Approximate values from a learned model for real and hypothetical materials (not simulated directly)

ML-r2SCAN+rVV10 with HSE06 band edges predicts that Sc₂Si₂O₇(110) covered by Ni(111) has a Schottky barrier Φn of 2.07 eV.

ML-r²SCAN predicts that MgHf4Zr5 (P4/mmm) has a Drude plasma energy ħΩ_p of 3.75 eV.

ML-HSE06 gives Ag2MnVS4 (Fddd) a predicted band-gap energy of 0.95 eV.

ML-r2SCAN+rVV10 with HSE06 band edges gives the oxygen vacancy (VO) in Sr₂Ge₂O₅ (P2₁/c) (in the growth that favours it most) (remark: further charges may be stable) a defect formation enthalpy with the Fermi energy at midgap of 0.73 eV.